Q: What does ML-r²SCAN and r²SCAN+rVV10 give for KAs₄N₆I [P6/mmm, #191]?
A: The static dielectric constant is 9.8.

Q: What does ML-r²SCAN and r²SCAN+rVV10 give for YMnAsO₆ [P1, #1]?
A: The static dielectric constant is 14.6.

Task: estimate the ML-r²SCAN and r²SCAN+rVV10 result for Mg₅Ge₂As₆ [Pbam, #55].
Answer: static dielectric constant 20.4

Q: What does ML-DFT-r2SCAN give for CaGa2O4 [Pnma]?
A: The static dielectric constant is 14.5.

Task: estimate the ML-r²SCAN and r²SCAN+rVV10 result for PdS6Br2 [P-1].
Answer: static dielectric constant 6.8

Q: What does ML-r²SCAN and r²SCAN+rVV10 give for Pb₃Se₂S [Pnma, #62]?
A: The static dielectric constant is 90.

Task: estimate the ML-DFT-r2SCAN result for Sr2Bi2O5 [P-3].
Answer: static dielectric constant 12.1

Q: What does ML-r²SCAN+U and HSE06 give for SrZn(SeO₄)₂ [P1̄, #2]?
A: The static dielectric constant is 10.2.

Q: What does ML-DFT-r2SCAN give for Ca₂Sc₃GaO₈ [P2/c, #13]?
A: The static dielectric constant is 18.7.

Task: estimate the ML-HSEsol result for In₃Te₃As₅ [C2, #5].
Answer: static dielectric constant 14.4

Task: estimate the ML-r²SCAN+U and HSE06 result for TiTaO₄ [Cmm2, #35].
Answer: static dielectric constant 40.9

Task: estimate the ML-DFT-r2SCAN result for LiPbZrVO₆ [R3, #146].
Answer: static dielectric constant 65.3